formula, functional, unrelaxed work of separation [J/m²]
monolayer Sb2Te3 on ZrSiSe, ML-r²SCAN+rVV10, 0.3
monolayer α-In2Se3 (octahedral In down) contacted by Co(0001), ML-r²SCAN+rVV10, 2.2
monolayer SnO contacted by Rh(110), ML-r²SCAN+rVV10, 2.8
monolayer Bi2Se3 contacted by Pt3Sn(111), ML-r²SCAN+rVV10, 0.8
monolayer MoSSe (S side down) contacted by ZrSiSe, ML-r²SCAN+rVV10, 0.3
monolayer h-BN contacted by PdBi2, ML-r²SCAN+rVV10, 0.3
monolayer MoSSe (S side down) contacted by Al(100), ML-r²SCAN+rVV10, 0.5
monolayer SnO contacted by Mg(10-10), ML-r²SCAN+rVV10, 0.4
monolayer SnO contacted by Mg(0001), ML-r²SCAN+rVV10, 0.3
monolayer SnO contacted by CoSi2(111), ML-r²SCAN+rVV10, 1.2
monolayer MoSSe (Se side down) contacted by Ti(10-11), ML-r²SCAN+rVV10, 2.6
monolayer GeS contacted by Pt(110), ML-r²SCAN+rVV10, 3.7
monolayer arsenene contacted by HfN(100), ML-r²SCAN+rVV10, 1.7
monolayer GaS contacted by Ta(110), ML-r²SCAN+rVV10, 5.0
monolayer ZrS3 contacted by Ca2N, ML-r²SCAN+rVV10, 3.2